Values estimated by a neural network for known or invented materials:

## ZrNiSn (space group F-43m), Sb on Sn's site
ML-DFT-HSE06 results
remark: further charges may be stable
(0/+) level relative to the valence band maximum: 0.53 eV

## Y2Si2O7 (space group C2/m), interstitial O
ML-DFT-HSE06 results
remark: further charges may be stable
(0/+) level relative to the valence band maximum: 1.13 eV

## Ba2TiSiP4 (space group C2/c), P vacancy
ML-DFT-HSE06 results
remark: further charges may be stable
(0/+) level relative to the valence band maximum: 1.25 eV

## NaTbS2 (space group R-3m), interstitial Na
ML-r²SCAN+rVV10 with HSE06 band edges results
remark: further charges may be stable; 4f levels left out
(0/+) level relative to the valence band maximum: 3.06 eV

## AgCuHgSiS4 (space group I-4), interstitial H
ML-r²SCAN with HSE06 band edges results
remark: further charges may be stable
(0/+) level relative to the valence band maximum: 1.41 eV

## defect chalcopyrite zinc aluminum telluride, substitutional magnesium impurity at the aluminum site
ML-DFT-HSE06 results
remark: further charges may be stable
(0/+) level relative to the valence band maximum: 0.10 eV

## sulfur trioxide (SO₃) (space group Pna2₁, orthorhombic), oxygen self-interstitial
ML-r²SCAN with HSE06 band edges results
remark: further charges may be stable
(0/+) level relative to the valence band maximum: 1.77 eV

## BaScAuSe3 (space group Cmcm), Ho on Sc's site
ML-DFT-HSE06 results
remark: further charges may be stable; 4f levels left out
(0/+) level relative to the valence band maximum: 0.01 eV

## Bi2Te2Se (space group R-3m), F on Te's site
ML-DFT-HSE06 results
remark: further charges may be stable
(0/+) level relative to the valence band maximum: 0.70 eV

## AcNbO₄ (space group C2/c, monoclinic), oxygen vacancy defect
ML-r²SCAN with HSE06 band edges results
remark: further charges may be stable
(0/+) level relative to the valence band maximum: 3.89 eV

## CuMgVO₄ (space group Cmcm, orthorhombic), substitutional gallium impurity at the vanadium site
ML-r²SCAN with HSE06 band edges results
remark: further charges may be stable
(0/+) level relative to the valence band maximum: 0.51 eV

## OsSnS (space group P21/c), interstitial H
ML-DD-RSH-CAM results
remark: further charges may be stable
(0/+) level relative to the valence band maximum: 0.84 eV

## HgZnS₂ (space group R3m, rhombohedral), substitutional lanthanum impurity at the mercury site
ML-DFT-HSE06 results
remark: further charges may be stable
(0/+) level relative to the valence band maximum: 1.41 eV

## PtSi3As2 (space group P1), Se on As's site
ML-r²SCAN with HSE06 band edges results
remark: further charges may be stable
(0/+) level relative to the valence band maximum: 0.74 eV

## Sr2Bi2O7 (space group Imma), Cr on Bi's site
ML-r²SCAN with HSE06 band edges results
remark: further charges may be stable
(0/+) level relative to the valence band maximum: 1.31 eV

## bismuth oxide (Bi₂O₃) (space group C2/m, monoclinic), substitutional fluorine impurity at the oxygen site
ML-r²SCAN with HSE06 band edges results
remark: further charges may be stable
(0/+) level relative to the valence band maximum: 2.61 eV

## Cd₂SnSiAs₄ (space group I-4, tetragonal), substitutional phosphorus impurity at the silicon site
ML-DFT-HSE06 results
remark: further charges may be stable
(0/+) level relative to the valence band maximum: 0.92 eV

## AgCuCdGeSe₄ (space group I-4, tetragonal), substitutional terbium impurity at the cadmium site
ML-r²SCAN+rVV10 with HSE06 band edges results
remark: further charges may be stable; 4f levels left out
(0/+) level relative to the valence band maximum: 0.80 eV

## Be₂GeSe₃ (space group Cc, monoclinic), beryllium self-interstitial
ML-r²SCAN with HSE06 band edges results
remark: further charges may be stable
(0/+) level relative to the valence band maximum: 1.26 eV

## Cd₅SeS₄ (space group R3m, rhombohedral), substitutional indium impurity at the cadmium site
ML-r²SCAN+rVV10 with HSE06 band edges results
remark: further charges may be stable
(0/+) level relative to the valence band maximum: 1.67 eV

## HfO2 (space group Pa-3), N on O's site
ML-DD-RSH-CAM results
remark: further charges may be stable
(0/+) level relative to the valence band maximum: 2.50 eV

## Ba₂MgBiSb (space group Cmc2₁, orthorhombic), substitutional nickel impurity at the bismuth site
ML-DD-RSH-CAM results
remark: further charges may be stable
(0/+) level relative to the valence band maximum: 0.09 eV

## HoAl₃C₃ (space group P6₃/mmc, hexagonal), antisite carbon on the aluminum sublattice
ML-DFT-HSE06 results
remark: further charges may be stable; 4f levels left out
(0/+) level relative to the valence band maximum: 0.65 eV

## ZrO2 (space group P21/c), Cl on O's site
ML-DFT-HSE06 results
remark: further charges may be stable
(0/+) level relative to the valence band maximum: 4.91 eV